A fitted model's guesses for real and hypothetical materials (not simulated directly):

We ran ML-r2SCAN on SnCdCu₂OS₃ (space group #8) and found that its mean lattice thermal conductivity with one isotope of each element at 300 K by the Boltzmann equation in r2SCAN is 4 W/(m K).
When tetragonal Cs<sub>5</sub>InTe<sub>4</sub> (space group P-42m, tetragonal) (at 300 K) is calculated with ML-r²SCAN+rVV10, the isotopically pure lattice thermal conductivity is 0.4 W/(m K).
We ran ML-r2SCAN on monoclinic Ba<sub>3</sub>CeTh<sub>2</sub>As<sub>6</sub> (space group C2/m, monoclinic) (at 300 K) and found that its isotopically pure lattice thermal conductivity is 5 W/(m K).
We ran ML-r²SCAN+rVV10 on monoclinic Ra<sub>2</sub>Mn<sub>3</sub>P<sub>4</sub>S<sub>11</sub> (space group C2/m, monoclinic) (at 300 K) and found that its isotopically pure lattice thermal conductivity is 1.3 W/(m K).
When hexagonal Hf<sub>2</sub>N<sub>2</sub>Se (space group P6<sub>3</sub>/mmc, hexagonal) (at 300 K) is calculated with ML-r2SCAN, the isotopically pure lattice thermal conductivity is 19 W/(m K).
We ran ML-r2SCAN on tetragonal SrZrN<sub>2</sub> (space group P4/nmm, tetragonal) (at 300 K) and found that its isotopically pure lattice thermal conductivity is 6 W/(m K).
When orthorhombic stannous sulfate (space group Pnma, orthorhombic) (at 300 K) is calculated with ML-r2SCAN, the isotopically pure lattice thermal conductivity is 0.9 W/(m K).
We ran ML-r2SCAN on CsSrPO3 (space group P213) (temperature: 300) and found that its mean lattice thermal conductivity with one isotope of each element at 300 K by the Boltzmann equation in r2SCAN is 0.6 W/(m K).
We ran ML-r2SCAN on RaCeN2 (space group P63/mmc) (temperature: 300) and found that its mean lattice thermal conductivity with one isotope of each element at 300 K by the Boltzmann equation in r2SCAN is 3.1 W/(m K).
When orthorhombic Be<sub>3</sub>SeTe<sub>2</sub> (space group Cmc2<sub>1</sub>, orthorhombic) (temperature: 300) is calculated with ML-r2SCAN, the mean lattice thermal conductivity with one isotope of each element at 300 K by the Boltzmann equation in r2SCAN is 48 W/(m K).
We ran ML-r2SCAN on trigonal Ba<sub>2</sub>H<sub>2</sub>PdF<sub>11</sub> (space group P321, trigonal) (at 300 K) and found that its isotopically pure lattice thermal conductivity is 0.9 W/(m K).
We ran ML-r²SCAN+rVV10 on monoclinic AgAl<sub>5</sub>Se<sub>8</sub> (space group Pc, monoclinic) (at 300 K) and found that its isotopically pure lattice thermal conductivity is 1.7 W/(m K).